compound, symmetry, method, surface formation energy [J m-2]
cubic Co2TiAl(100) surface, "P4_332, #212", ML-r²SCAN, 2.77
hexagonal Al3AsS3(21-31) surface, "P6_3/m, #176", ML-r²SCAN+rVV10, 0.68
orthorhombic Hf2CoB2(100) surface, "Cmmm, #65", ML-r²SCAN, 3.03
orthorhombic Ca2GdO3(001) surface, "Immm, #71", ML-r²SCAN+rVV10, 0.94
orthorhombic LaCu2Al5(100) surface, "Immm, #71", ML-r²SCAN+rVV10, 1.46
rhombohedral NaTlGa2Cl8(0001) surface, "R-3, #148", ML-r²SCAN+D4, 0.09
rhombohedral ordered Hf0.5Zr1.5C(0001) surface, "R-3m, #166", ML-r²SCAN+rVV10, 1.91
rhombohedral CdSn3Ge4Sb8(01-15) surface, "R3m, #160", ML-r²SCAN+rVV10, 0.56